Estimates, from a fitted model

compound | ML-estimated Debye temperature [K]
Gd(Sb3Ru)4 = 262
RbAg2 (Fd-3m, #227) = 147
CdAg2Se2 = 169
Al2FeRh = 538
EuIr (Cmcm) = 167
Nb0.2Mo0.8B2 = 752
EuBi (R-3m) = 145
PrMnIn = 211